Wherever a method is named below, the value is a machine-learned estimate of what it would give, not a calculation or measurement. Some random noise has been added.

For Fe on Si's site next to interstitial Cu in diamond cubic Si (Fd-3m), the ML-HSE06 binding energy (positive if they attract) (between neutral defects) is 1.7 eV.
Note on a defect pair of sodium substituting for indium and an aluminum interstitial defect in bixbyite In2O3 (Ia-3): binding energy (positive if they attract) (between neutral defects) with ML-HSE06 is about 5.4 eV.
System: a Cu–B defect pair (Cu_Si–Bᵢ) in zinc-blende SiGe (#216, modeled as an ordered alloy); functional: ML-HSE06; binding energy (positive if they attract) (between neutral defects): 1.93 eV.
Next is the Fe(110)/Pd-terminated PdCoO2(0001) (delafossite type) junction incorporating B at 0.33 monolayer coverage (remark: this method has passed no lab check, and failed one on pairs that react), where ML-r2SCAN+rVV10 puts the relaxed separation work at 5.72 J m⁻².
Within ML-r2SCAN, the relaxed separation energy per unit area for the Cu(111)/B-terminated Mo2B(001) (CuAl2 type) interface with S at a dose of 1.1e15 cm^-2 (remark: not checked against measurements) comes to 0.9 J m⁻².
In the case of the Pt(111)/YOF(0001) (rhombohedral oxyfluoride type) stack with an amount of C equivalent to 1/3 ML between the layers (remark: this method failed a lab check: a work of adhesion's change between two substrates), the relaxed separation work (lower of the values for leaving the impurity on the film or on the substrate) from ML-r2SCAN+rVV10 is 0.5 J m⁻².
